These calculated values have been blurred a little, so none is exact.

The predicted lowest energy found relative to the nearest-neighbour configuration for defects 5.04 Å apart in charge state +1 for a defect pair of a vacancy on the oxygen sublattice and substitutional nitrogen on the oxygen site in hexagonal lanthanum oxide (P3̄m1, No. 164) (remark: a level of N_O–v_O may be missing), using approximate r2SCAN, is -0.12 eV.
Entry for zirconium diffusing interstitially in zincblende gallium antimonide (+2 charge state, unpaired electrons: 2) (remark: If the spin changes on the way, to 0 unpaired electrons, the barrier in r2SCAN could be as low as 1.59 eV): approximate r2SCAN energy barrier for three-dimensional migration = 1.67 eV.
Using approximate r2SCAN, we find that the interface segregation energy with respect to a bulk-like site in In₀.₅Ga₀.₅As for Mg replacing Ga or In at the interface of In₀.₅Ga₀.₅As grown on InP(001) (impurity sheet density 1.43×10¹⁴ cm⁻²) is about 0.1 eV.
Within approximate r2SCAN, the migration barrier height along [0 0 1] for lanthanum diffusing interstitially in α-quartz germanium dioxide (+3 charge state) comes to about 0.62 eV.
The value we adopt for the approximate r2SCAN interface segregation energy with respect to a bulk-like site in GaAs of interstitial H at the In₀.₂₅Ga₀.₇₅As/GaAs(001) interface (impurity sheet density 1.56×10¹⁴ cm⁻²) is about -0.1 eV.
